Surrogate-model predictions

1. monoclinic HfO2 in P21/c, interstitial Co next to interstitial H: estimated HSE06 (remark: shallow levels aren't counted) transition level above valence band (+4/+3) 1.14 eV
2. sapphire (Al2O3), nearest-neighbor V(Al)–Cu(i) pair: ML-predicted HSE06 (remark: shallow levels aren't counted) transition level above valence band (+1/0) 1.1 eV
3. zincblende Si0.5Ge0.5 in F-43m, nearest-neighbor H(Ge)–H(i) pair, chemically ordered alloy: ML-HSE06 (remark: shallow levels aren't counted) transition level above valence band (0/-2) 0.79 eV
4. α-quartz O2Si, nearest-neighbor As(Si)–Li(Si) pair: ML-HSE06 (remark: shallow levels aren't counted) transition level above valence band (+2/+1) 0.43 eV
5. beta-Ga2O3 in C2/m, nearest-neighbor Si(Ga)–Si(O) pair: estimated HSE06 (remark: shallow levels aren't counted) transition level above valence band (+5/+3) 2.01 eV
6. GaInO4Zn in P2/m, nearest-neighbor Hf(In)–Fe(i) pair, chemically ordered alloy: ML-HSE06 (remark: shallow levels aren't counted) transition level above valence band (+3/+2) 1.39 eV
7. rutile O2Sn, nearest-neighbor Y(Sn)–Zn(Sn) pair: ML-HSE06 (remark: shallow levels aren't counted) transition level above valence band (+1/0) 0.41 eV
8. Cu2O in Pn-3m, Te on O's site next to interstitial Li: estimated HSE06 (remark: shallow levels aren't counted) transition level above valence band (+1/0) 1.9 eV
9. cubic diamond (C), nearest-neighbor O(C)–C(i) pair: ML-HSE06 (remark: shallow levels aren't counted) transition level above valence band (0/-1) 3.72 eV
10. 4H-CSi in P6_3mc, nearest-neighbor Se(Si)–V(Si) pair: estimated HSE06 (remark: shallow levels aren't counted) transition level above valence band (-1/-2) 2.37 eV
11. Si-I, nearest-neighbor N(Si)–Li(i) pair: ML-estimated HSE06 (remark: shallow levels aren't counted) transition level above valence band (+1/0) 0.01 eV
12. α-OSn in P4/nmm, nearest-neighbor As(Sn)–F(O) pair: estimated HSE06 (remark: shallow levels aren't counted) transition level above valence band (+2/0) 0.19 eV
13. rocksalt MgO, nearest-neighbor Hf(Mg)–H(i) pair: ML-HSE06 (remark: shallow levels aren't counted) transition level above valence band (+1/0) 5.91 eV
14. hexagonal BN, nearest-neighbor C(N)–Li(B) pair: surrogate HSE06 (remark: shallow levels aren't counted) transition level above valence band (-1/-2) 3.63 eV
15. zincblende GaP, nearest-neighbor F(P)–P(i) pair: estimated HSE06 (remark: shallow levels aren't counted) transition level above valence band (0/-1) 1.56 eV
16. C-type O3Sc2, nearest-neighbor C(O)–F(i) pair: ML-HSE06 (remark: shallow levels aren't counted) transition level above valence band (+3/+1) 3.01 eV
17. N2OSi2 in Cmc2_1, nearest-neighbor Fe(Si)–Te(O) pair: ML-HSE06 (remark: shallow levels aren't counted) transition level above valence band (-1/-2) 4.49 eV
18. ordered Hf0.5Zr0.5O2 in Pc, nearest-neighbor Na(Hf)–S(O) pair, chemically ordered alloy: ML-estimated HSE06 (remark: shallow levels aren't counted) transition level above valence band (-1/-3) 2.85 eV
19. 2H-S2W in P6_3/mmc, nearest-neighbor Be(i)–Fe(i) pair: estimated HSE06 (remark: shallow levels aren't counted) transition level above valence band (+2/+1) 0.63 eV
20. c-In2O3, nearest-neighbor Li(In)–Mo(In) pair: estimated HSE06 (remark: shallow levels aren't counted) transition level above valence band (+2/+1) 0.29 eV
21. monoclinic ZrO2 in P21/c, Mo on Zr's site next to interstitial F: ML-HSE06 (remark: shallow levels aren't counted) transition level above valence band (0/-1) 3.53 eV
22. rutile GeO2, nearest-neighbor Li(Ge)–F(i) pair: ML-predicted HSE06 (remark: shallow levels aren't counted) transition level above valence band (-2/-3) 2.29 eV
23. wurtzite GaN in P63mc, Cd on Ga's site next to Zn on Ga's site: ML-HSE06 (remark: shallow levels aren't counted) transition level above valence band (-1/-2) 1.23 eV
24. zincblende InP, nearest-neighbor N(P)–Mn(i) pair: surrogate HSE06 (remark: shallow levels aren't counted) transition level above valence band (+2/+1) 0.39 eV